Values estimated by a neural network for materials that may not exist:

[ML-r²SCAN] SrAl2O4 (Pbcn) (remark: without LO-TO splitting): ω_max(Γ) = 927 cm⁻¹
[ML-r²SCAN] monoclinic ZnAs₂O₄ (zinc metaarsenite) (P2₁/c, #14): bulk modulus B0 = 31.2 GPa
[ML-r²SCAN+rVV10] film of thorium(100) on copper niobium sulfide (100), coincidence cell 2 (remark: this method failed a lab check): work of separation = 2.13 J/m²
[ML-r²SCAN] a-HfSiO₄ with a crystalline Tc₃Mg overlayer (remark: a learned potential made the glass): rigid work of separation = 1.91 J/m²